1. NaBeAs (space group P4/nmm, no. 129), vacant Be site, in the growth that favours it most: ML-r2SCAN with HSE06 band edges (remark: further charges may be stable) formation energy with the Fermi level at midgap -0.14 eV
2. SrTaZn3 (space group P63/mmc, no. 194): ML-r2SCAN meta-GGA predicted band gap 0.00 eV
3. AgCuGa2O4 (space group P-6m2, no. 187): ML-r2SCAN meta-GGA electron effective mass 0.47 m₀
4. amorphous Sb39Bi37Sn24 oxide: ML-r2SCAN+rVV10 (remark: a learned potential made the glass) modulus of elasticity in tension 70 GPa
5. Cs2InCrCl6 (space group Fm-3m, no. 225): ML-r2SCAN+U+rVV10 shear elastic modulus 11.8 GPa
6. Sr2PtZrO6 (space group P21/c, no. 14), Sr vacancy hopping, ion charge: 2, path: the easiest: ML-HSE06 on a learned potential's paths diffusion energy barrier 3.02 eV
7. LaLuS3 (space group P21/m): ML-r2SCAN meta-GGA E_f -2.43 eV per atom
8. Ti2W3C3 (space group C2/m, no. 12): ML-r2SCAN meta-GGA bulk resistivity at room temperature 36.9 micro-ohm cm
9. Td-MoTe2/single-layer WSi2N4 contact: ML-r2SCAN+rVV10 unrelaxed work of separation W_sep 0.27 J m⁻²
10. amorphous As77Sr23 oxide: ML-r2SCAN meta-GGA (remark: a learned potential made the glass) predicted energy gap including band tails 3.23 eV
11. Sc2Al2Ag (space group P-4n2, no. 118): ML-r2SCAN meta-GGA shear elastic modulus 45.4 GPa
12. Hg2MgSe3 (space group Imm2), (100) surface: ML-r2SCAN+rVV10 VBM depth below vacuum 5.96 eV
13. VCu3Sn3Pd (space group P4/mmm, no. 123): ML-r2SCAN meta-GGA ħω_p 4.04 eV
14. Te0.37Ge0.29As0.26Se0.08 glass: ML-r2SCAN+D3 (remark: a learned potential made the glass) form. energy 0.06 eV per atom
15. CsOH·3H2O (space group P21/c, no. 14), Ba replacing Cs: ML-r2SCAN+rVV10 with HSE06 band edges (remark: further charges may be stable) trap level Et − Ev (+1/0) 6.30 eV
16. silicon lanthanum oxynitride glass (Si0.84La0.16O1.062N0.572): ML-r2SCAN+rVV10 (remark: a learned potential made the glass) modulus of elasticity in tension 113 GPa